Rough figures, taken from calculations and perturbed at random

Formula	Symmetry	System	Functional	Transition level below conduction band (+1/0) [eV]
α-Al2O3	R-3c	La on Al's site next to Y on Al's site	approximate hybrid DFT (HSE06)	7.06